{"formula": "C10H14La2CdCl4N2O4", "sg": "P-1, #2", "case": "hydrogen vacancy", "xc": "ML-DD-RSH-CAM", "remark": "further charges may be stable", "(0/-1) thermodynamic transition level above the valence band edge [eV]": 4.9}